Throughout this document, values are a machine-learned model's estimates of what the named functional would produce, not calculations or measurements. Some random noise has been added.

With ML-HSE06, the defect-defect binding energy for the product of an extra vanadium atom on the monolayer falling into the V_W defect in 1L-WS2 (remark: all defects neutral) is 7.27 eV.
The ML-r²SCAN result for the relaxed work of separation (cost per unit area of detaching the film, with the impurity on the more favourable face) of Cu(001) on TiN(001) with O at an areal density of 10.0 nm^-2 between them (remark: not checked against measurements) is 2.0 J m⁻².
As for the Na<sub>i</sub>-Pt<sub>i</sub> associate in tetragonal GeO<sub>2</sub>, the E<sub>bind</sub> (neutral defects, positive means attraction) with ML-HSE06 comes out at 0.35 eV.
ML-r²SCAN predicts the relaxed work of separation for the TiN(001)/C49-type TiSi2(111) junction incorporating 5.8e14 atoms/cm² of C (remark: not checked against measurements) to be about 1.1 J m⁻².
With the ML-r²SCAN functional, the minimum segregation energy (interface minus semiconductor interior, at the most favourable site) for a single Co interstitial at an interface site in the Mg/Si(110) stack (remark: an idealized interface) works out to about -1.4 eV.
Result for C occupying one Si site in the interfacial region of NbGe2/SiGe(110) (remark: an idealized interface), ML-r²SCAN level, interfacial segregation energy (energy at the preferred interface site, taking the semiconductor interior as zero): about -0.8 eV.
Question: For an extra vanadium atom between lattice sites in the interfacial region of Zr5Te4/Si(110) (remark: an idealized interface), what is the segregation energy in ML-r²SCAN? Answer: about -3.0 eV.
The binding energy of the complex (isolated defects minus complex) for neutral defects for a pair made of rhenium replacing gallium and tungsten in an interstitial position in GaP (gallium(III) phosphide), according to ML-HSE06, is 1.7 eV.
If you need the total binding energy (neutral cluster relative to all its separate neutral parts, positive if bound) for the dopant-decorated vacancy Si2S2V in germanium, ML-HSE06 gives about 4.3 eV.
Method: ML-r²SCAN; property: segregation energy (negative when the best interface site is more stable than a site inside the semiconductor); structure: an interface between CuAl and Si(110) containing substitutional In on the Si site (remark: an idealized interface); value: -1.7 eV.
If ML-r2SCAN+rVV10 is used for Ce(111)/MoB(110) with 10.7 atoms of O per square nanometre between film and substrate (remark: this method has passed no lab check, and failed one on pairs that react), the resulting relaxed work of adhesion is 1.88 J m⁻².
With the ML-HSE06 functional, the binding energy for neutral defects (> 0 is attractive) for a pair made of interstitial F and C incorporated on the Se sublattice in cubic ZnSe works out to 2.0 eV.
The entry for substitutional Ti next to substitutional S in Si records the ML-HSE06 pairing energy (positive means attraction) for neutral pair from neutral constituents as 1.7 eV.
The table lists the ML-HSE06 pair binding energy (positive = bound) for neutral defects for the Cd–Li complex (Cd_Ce–Liᵢ) in ceria (cerium dioxide) as about 3.28 eV.
